These calculated values have been blurred a little, so none is exact.

Estimated segregation energy from bulk Si for Cl in an interfacial interstitial site of the Ge-on-Si(111) heterostructure (at a coverage of 1.95 × 10¹⁴ atoms cm⁻²) (remark: another sort of site lies lower) (approximate HSE): -0.3 eV.
This section concerns Na_i at the Si0.5Ge0.5/Si(001) heterointerface (at a coverage of 1.69 × 10¹⁴ atoms cm⁻²) (remark: the alloy is an ordered stand-in), whose E_seg (relative to bulk Si0.5Ge0.5) in approximate HSE is -0.01 eV.
The approximate r²SCAN number for the E_seg (relative to bulk GaAs) of an interstitial hydrogen atom at the interface of In0.5Ga0.5P grown on (001)-oriented GaAs (at a coverage of 1.56 × 10¹⁴ atoms cm⁻²) is -0.20 eV.
The entry for substitutional Tl on Ge or Si sites at the Si0.5Ge0.5/Ge(001) interface (at a coverage of 0.78 × 10¹⁴ atoms cm⁻²) (remark: the alloy is an ordered stand-in) records the approximate r²SCAN E_seg (relative to bulk Si0.5Ge0.5) as about -0.04 eV.
When Te in place of As or P at the interface of In0.5Ga0.5P on GaAs(001) (1.56×10¹⁴ per cm²) is treated with approximate HSE, the E_seg (relative to bulk In0.5Ga0.5P) is about 0.00 eV.
The approximate HSE value of the segregation energy from bulk Si for Na in an interfacial interstitial site of the Ge-on-Si(110) heterostructure (at a coverage of 1.59 × 10¹⁴ atoms cm⁻²) is -0.37 eV.
The approximate r²SCAN E_seg (relative to bulk In0.25Ga0.75As) for the In0.25Ga0.75As/GaAs(001) heterostructure with an interfacial As atom replaced by N (at a coverage of 0.78 × 10¹⁴ atoms cm⁻²) is about 0.01 eV.
Density functional theory with approximate HSE puts the segregation energy from bulk Si for a substitutional As impurity (Ge or Si site) at the Si0.75Ge0.25-on-Si(110) interface (at a coverage of 1.19 × 10¹⁴ atoms cm⁻²) (remark: the alloy is an ordered stand-in) at about -0.02 eV.
For the InAs/GaSb(001) heterostructure with an interfacial Sb atom replaced by P (at a coverage of 1.33 × 10¹⁴ atoms cm⁻²), the E_seg (relative to bulk GaSb) at the approximate HSE level of theory is about -0.09 eV.
Method: approximate r²SCAN; property: E_seg (relative to bulk Al0.5Ga0.5As); structure: the Al0.5Ga0.5As/GaAs(001) heterostructure with an interfacial As atom replaced by Se (at a coverage of 1.56 × 10¹⁴ atoms cm⁻²); value: about 0.01 eV.
The E_seg (relative to bulk GaSb) for the InAs/GaSb(001) heterostructure with an interfacial Sb atom replaced by N (at a coverage of 1.33 × 10¹⁴ atoms cm⁻²), according to approximate r²SCAN, is about -0.40 eV.
In approximate r²SCAN, the E_seg (relative to bulk Si0.25Ge0.75) associated with substitutional Te on Ge or Si sites at the Ge/Si0.25Ge0.75(001) interface (at a coverage of 0.79 × 10¹⁴ atoms cm⁻²) (remark: the alloy is an ordered stand-in) is 0.09 eV.
For reference, the approximate r²SCAN E_seg (relative to bulk Si0.5Ge0.5) for Cu as an interstitial at the interface of Si0.5Ge0.5 on Si(001) (1.69×10¹⁴ per cm²) (remark: another sort of site lies lower; the alloy is an ordered stand-in) is about -0.25 eV.
Note that the approximate r²SCAN E_seg (relative to bulk GaAs) for a substitutional Be impurity (Ga or In site) at the In0.25Ga0.75As/GaAs(001) interface (at a coverage of 0.78 × 10¹⁴ atoms cm⁻²) is -0.1 eV.
Next is a substitutional Al impurity (Ga or In site) at the In0.5Ga0.5As/InP(001) interface (at a coverage of 1.43 × 10¹⁴ atoms cm⁻²), where approximate HSE puts the E_seg (relative to bulk In0.5Ga0.5As) at -0.2 eV.
The E_seg (relative to bulk Si0.25Ge0.75) for Na as an interstitial at the interface of Ge on Si0.25Ge0.75(001) (1.59×10¹⁴ per cm²) (remark: the alloy is an ordered stand-in), according to approximate HSE, is about 0.11 eV.
For the E_seg (relative to bulk AlN) for O in place of N at the interface of AlN on GaN(0001) (0.71×10¹⁴ per cm²), the approximate r²SCAN value is 0.1 eV.
